Machine-learning estimates, not calculations

estimated HSE06 gives a nearest-neighbor pair of a Cl_i interstitial and substitutional Bi on the Si sublattice in c-Si a binding energy with pair and constituents neutral of 0.58 eV.
estimated HSE06 predicts that a nearest-neighbor pair of a C_i interstitial and I in place of one Te atom in zinc-blende CdTe (remark: shallow levels aren't counted) has a +3/+1 level, VBM-referenced of 0.05 eV.
ML-predicted HSE06 gives a complex of an oxygen atom occupying a hafnium site and a V_Hf vacancy in monoclinic HfO2 a fixed-charge binding energy for O_Hf(0) + v_Hf(0) → O_Hf–v_Hf(0) of 1.09 eV.
surrogate HSE06 gives the Cl_C-F_C pair in 4H-SiC (P63mc) a binding energy (positive if they attract) (Cl_C(+2) + F_C(+1) → Cl_C–F_C(+3)) of 0.51 eV.